# Predictions of a model fitted to DFT for known or invented materials

We ran ML-r²SCAN on PrNi9In2 [P42/mnm] and found that its least unscreened plasma energy over polarisations is 2.81 eV.
We ran ML-DD-r2SCANH with spin-orbit coupling on the zinc gallium selenide ZnGa2Se3 [C2/m] and found that its excess of the least direct gap over the band gap by DD-r2SCANH is 0.018 eV.